crystal; space group; functional; remark; result
orthorhombic CuS2Ti3; Fddd; ML-r2SCAN; -; figure of merit ρλ along the optimal transport axis 17 ×10⁻¹⁶ Ω m²
Tb2SF4; P42/mnm; ML-r2SCAN+SOC; 4f levels left out; r2SCAN band gap with spin-orbit coupling 3.9 eV
tetragonal O3Rh4Zr; P4/mmm; ML-r2SCAN; -; maximum plasma frequency 4.3 eV
triclinic Al2InO6Ti; P1; ML-r2SCAN; -; volume 10.1 Å^3/atom
monoclinic Ca2NbO6Sb; P21/m; ML-r2SCAN+U; -; stiffness coefficient c33 195 GPa
Gd3LaO; Pm-3m; ML-r2SCAN; -; compressional wave velocity 3.6 km s⁻¹
orthorhombic Ag2Ga10Mg; Fmmm; ML-r2SCAN; -; interband part of Im ε(ω) at a photon energy of 1 eV 89
rhombohedral ordered K0.625Na0.375Br; R-3m; ML-r2SCAN+rVV10 shifted to the HSE06 gap; -; Abbe number V_d 38
tetragonal Ge2Sc2TaZn; P-4m2; ML-r2SCAN; -; Poisson's ratio ν 0.27
orthorhombic Cu3La5Pd7Rh15Sr2; Imm2; ML-r2SCAN; -; crystallographic density D_x 10 g/cm3
tetragonal HfInTiZr; P4/nmm; ML-r2SCAN; -; Debye temperature θ_D 294 K
tetragonal TaV2W2Zr10; I4/mmm; ML-r2SCAN; -; interband part of Im ε(ω) at a photon energy of 1.25 eV 34